Predictions of a model fitted to DFT for known or invented materials.

According to ML-r²SCAN+rVV10, rhombohedral CaGa2As2(10-14) on top of orthorhombic SrBi2Ta2O9(100) (remark: this method failed a lab check) has a work of separation of 1.25 J/m².
At the ML-r²SCAN+rVV10 level, P6/mmm LaCu2(10-11) on Fm-3m Fe3Al(100) (remark: this method failed a lab check) shows a work of separation of 2.89 J/m².
At the ML-r²SCAN+rVV10 level, rhombohedral MoS2(0001) on top of tetragonal Hf3Ge2(100) (remark: this method failed a lab check) shows a work of separation of 1.64 J/m².
According to ML-r²SCAN+rVV10, rock-salt LiH(100) on top of Ruddlesden-Popper Ba2ZrS4(001) (remark: this method failed a lab check) has a work of separation of 0.44 J/m².
According to ML-r²SCAN+rVV10, cubic Nb3Sn(111) on top of cubic LaPt2(100), lattice match 2 (remark: this method failed a lab check) has a work of separation of 3.67 J/m².
According to ML-r²SCAN+rVV10, trigonal ZrS2(0001) on top of tetragonal CuAl2(110) (remark: this method failed a lab check) has a work of separation of 0.86 J/m².
At the ML-r²SCAN+rVV10 level, Ia-3 La2O3(110) on P-6m2 NbN(10-10), fit 2 (remark: this method failed a lab check) shows a work of separation of 1.13 J/m².
According to ML-r²SCAN+rVV10, orthorhombic Ta3N5(110) on top of rock-salt ErAs(100) (remark: this method failed a lab check) has a work of separation of 1.12 J/m².
According to ML-r²SCAN+rVV10, rock-salt NdTe(100) on top of tetragonal AgTaF6(102) (remark: this method failed a lab check) has a work of separation of 1.11 J/m².
At the ML-r²SCAN+rVV10 level, Pnma TiSi(210) on R-3c LaCuO3(01-12) (remark: this method failed a lab check) shows a work of separation of 5.19 J/m².
According to ML-r²SCAN+rVV10, P63/mmc Ti2GaC(0001) on P-3m1 CaMg2As2(0001) (remark: this method failed a lab check) has a work of separation of 1.92 J/m².
According to ML-r²SCAN+rVV10, hexagonal La(0001) on top of cubic In2O3(100) (remark: this method failed a lab check) has a work of separation of 3.82 J/m².
At the ML-r²SCAN+rVV10 level, β-ThCl4(100) on top of rhombohedral Ba3As2O8(0001) (remark: this method failed a lab check) shows a work of separation of 0.16 J/m².
According to ML-r²SCAN+rVV10, R-3 CaSnF6(01-12) on R-3m NaInS2(10-14) (remark: this method failed a lab check) has a work of separation of 0.38 J/m².
At the ML-r²SCAN+rVV10 level, cubic TlBr(110) on top of orthorhombic K2S3(010) (remark: this method failed a lab check) shows a work of separation of 0.47 J/m².
At the ML-r²SCAN+rVV10 level, bcc Na(100) on top of eulytite-type Bi4Ge3O12(110) (remark: this method failed a lab check) shows a work of separation of 1.69 J/m².